1. tetragonal AlO3STa (I41md), temperature: 300: ML-r²SCAN isotropic average of the lattice thermal conductivity tensor at room temperature without isotopic disorder (phonon Boltzmann equation, r2SCAN meta-GGA) 12.8 W m⁻¹ K⁻¹
2. orthorhombic Ga2O4Sn (Ama2), T = 300 K: ML-r²SCAN lattice thermal conductivity without isotope scattering 2.18 W m⁻¹ K⁻¹
3. La4GaW2O13 (P1), at 300 K: ML-r²SCAN lattice thermal conductivity without isotope scattering 2.56 W m⁻¹ K⁻¹
4. monoclinic AgCrS4Zr (P2/m), T = 300 K: ML-r²SCAN lattice thermal conductivity without isotope scattering 1.43 W m⁻¹ K⁻¹
5. monoclinic dicalcium magnesium disilicate (C2/c), T = 300 K: ML-r²SCAN lattice thermal conductivity without isotope scattering 2.08 W m⁻¹ K⁻¹
6. orthorhombic O20TiZr9 (Cmmm), temperature: 300: ML-r²SCAN isotropic average of the lattice thermal conductivity tensor at room temperature without isotopic disorder (phonon Boltzmann equation, r2SCAN meta-GGA) 7.6 W m⁻¹ K⁻¹
7. orthorhombic zinc tin phosphide (Pna21), T = 300 K: ML-r²SCAN lattice thermal conductivity without isotope scattering 42 W m⁻¹ K⁻¹
8. rhombohedral Ga2Hg3S6 (R3), temperature: 300: ML-r²SCAN+rVV10 isotropic average of the lattice thermal conductivity tensor at room temperature without isotopic disorder (phonon Boltzmann equation, r2SCAN meta-GGA) 0.57 W m⁻¹ K⁻¹
9. C3H5NO (P21/c), at 300 K: ML-r²SCAN lattice thermal conductivity without isotope scattering 2.03 W m⁻¹ K⁻¹
10. triclinic Dy2O11Te4 (P1): ML-r²SCAN isotropic average of the lattice thermal conductivity tensor at room temperature without isotopic disorder (phonon Boltzmann equation, r2SCAN meta-GGA) 1.53 W m⁻¹ K⁻¹
11. orthorhombic CaF4OSi (Pbcm), T = 300 K: ML-r²SCAN lattice thermal conductivity without isotope scattering 4.2 W m⁻¹ K⁻¹
12. rhombohedral HfMnSc2Se6 (R3), T = 300 K: ML-r²SCAN lattice thermal conductivity without isotope scattering 2.07 W m⁻¹ K⁻¹
13. tetragonal AgBrO4Sr4 (P4/n), T = 300 K: ML-r²SCAN+rVV10 lattice thermal conductivity without isotope scattering 2.41 W m⁻¹ K⁻¹
14. triclinic CdHg2O10SiV2 (P1): ML-r²SCAN isotropic average of the lattice thermal conductivity tensor at room temperature without isotopic disorder (phonon Boltzmann equation, r2SCAN meta-GGA) 1.11 W m⁻¹ K⁻¹
15. monoclinic B12MgSr (Cm), temperature: 300: ML-r²SCAN isotropic average of the lattice thermal conductivity tensor at room temperature without isotopic disorder (phonon Boltzmann equation, r2SCAN meta-GGA) 27.2 W m⁻¹ K⁻¹
16. orthorhombic Cl3CrFTl2 (Cmmm), T = 300 K: ML-r²SCAN+U lattice thermal conductivity without isotope scattering 0.64 W m⁻¹ K⁻¹
17. monoclinic Ba2O3Zn (C2/c), T = 300 K: ML-r²SCAN lattice thermal conductivity without isotope scattering 1.85 W m⁻¹ K⁻¹
18. trigonal Ca3MgO8Sn2 (P-3), T = 300 K: ML-r²SCAN lattice thermal conductivity without isotope scattering 4.8 W m⁻¹ K⁻¹
19. orthorhombic Cl4Nd3O4Sc (Pmm2): ML-r²SCAN isotropic average of the lattice thermal conductivity tensor at room temperature without isotopic disorder (phonon Boltzmann equation, r2SCAN meta-GGA) 3.8 W m⁻¹ K⁻¹
20. monoclinic C2Hf5La6O23 (C2/c), temperature: 300: ML-r²SCAN isotropic average of the lattice thermal conductivity tensor at room temperature without isotopic disorder (phonon Boltzmann equation, r2SCAN meta-GGA) 2.45 W m⁻¹ K⁻¹
21. YAsO4 (I41md), temperature: 300: ML-r²SCAN isotropic average of the lattice thermal conductivity tensor at room temperature without isotopic disorder (phonon Boltzmann equation, r2SCAN meta-GGA) 4.2 W m⁻¹ K⁻¹
22. cubic N6Nd4O5Si4 (P213): ML-r²SCAN isotropic average of the lattice thermal conductivity tensor at room temperature without isotopic disorder (phonon Boltzmann equation, r2SCAN meta-GGA) 1.31 W m⁻¹ K⁻¹
23. monoclinic Cd3InLiMgO6 (C2), T = 300 K: ML-r²SCAN lattice thermal conductivity without isotope scattering 3.5 W m⁻¹ K⁻¹
24. monoclinic Fe15P64Re (C2), T = 300 K: ML-r²SCAN+rVV10 lattice thermal conductivity without isotope scattering 23.7 W m⁻¹ K⁻¹
25. monoclinic CuGeSeTe (P21/c): ML-r²SCAN+rVV10 isotropic average of the lattice thermal conductivity tensor at room temperature without isotopic disorder (phonon Boltzmann equation, r2SCAN meta-GGA) 2.29 W m⁻¹ K⁻¹
26. In2MoO6 (Pbcn), at 300 K: ML-r²SCAN lattice thermal conductivity without isotope scattering 4.6 W m⁻¹ K⁻¹
27. rhombohedral Ra3S6ScY (R-3c), T = 300 K: ML-r²SCAN+rVV10 lattice thermal conductivity without isotope scattering 2.35 W m⁻¹ K⁻¹
28. tetragonal lanthanum arsenate (I41/amd), T = 300 K: ML-r²SCAN lattice thermal conductivity without isotope scattering 9.1 W m⁻¹ K⁻¹
29. chalcopyrite lithium aluminum telluride, temperature: 300: ML-r²SCAN isotropic average of the lattice thermal conductivity tensor at room temperature without isotopic disorder (phonon Boltzmann equation, r2SCAN meta-GGA) 7.3 W m⁻¹ K⁻¹
30. rhombohedral AuBiPbS3 (R3m): ML-r²SCAN isotropic average of the lattice thermal conductivity tensor at room temperature without isotopic disorder (phonon Boltzmann equation, r2SCAN meta-GGA) 1.02 W m⁻¹ K⁻¹
31. H3P7O9 (P-1): ML-r²SCAN isotropic average of the lattice thermal conductivity tensor at room temperature without isotopic disorder (phonon Boltzmann equation, r2SCAN meta-GGA) 1.34 W m⁻¹ K⁻¹
32. orthorhombic F6GaRhV (Amm2), T = 300 K: ML-r²SCAN+U lattice thermal conductivity without isotope scattering 3.23 W m⁻¹ K⁻¹